Note: every value here is a machine-learned estimate of the named method's result; none was calculated or measured. Some random noise has been added.

Turning to a Te substitutional paired with a Cu substitutional in cubic diamond (C), the ML-estimated HSE06 pairing energy (positive = bound) for neutral pair from neutral constituents amounts to about 4.83 eV.
The ML-estimated r2SCAN result for the relaxed film-substrate work of separation of La(111) in contact with Ti2N(101) (anti-rutile type) across an interface containing Mg at 1/3 monolayer coverage (remark: not checked against measurements) is 1.96 J/m².
Applied to the MgPV complex in diamond-cubic Ge (Fd-3m), ML-estimated HSE06 gives the full dissociation energy (cost of separating the cluster into a vacancy and individual dopants, all neutral) as about 3.03 eV.
The entry for a pair made of Zr in an interstitial position and Hf in an interstitial position in 2H-tungsten diselenide (#194) records the ML-estimated HSE06 E$_b$ (neutral pair from neutral constituents, energy cost of separating the pair) as 0.90 eV.
With ML-estimated HSE06, the interstitial detachment energy (cost of moving the added interstitial far from the cluster, all species neutral) for a dopant-vacancy complex of composition TeV in diamond-cubic Ge with the Hf_i defect attached is 2.93 eV.
This section concerns Al3Sc(111) bonded to TaSi2(0001) (C40 type) with F at a coverage of 0.33 ML in between (remark: this method has passed no lab check, and failed one on pairs that react), whose relaxed interfacial work of separation in ML-estimated r²SCAN+rVV10 is 1.56 J/m².
Q: What is the ML-estimated HSE06 binding energy (energy cost of separating the pair) for neutral pair from neutral constituents for S on P's site next to interstitial vanadium in zinc-blende InP (F-43m)? A: about 0.36 eV.
If you need the pair binding energy (neutral defects, > 0 is attractive) for the complex formed by niobium at an interstitial site and palladium at an interstitial site in zinc-blende SiGe (ordered alloy phase), ML-estimated HSE06 gives 1.0 eV.
